crystal; method; remark; total dielectric constant (electronic + ionic)
glassy La29.4Si8.8O61.8; ML-r²SCAN; a learned potential made the glass; 21.1
glassy Si17Zr16.3O66.7; ML-r²SCAN; a learned potential made the glass; 10.3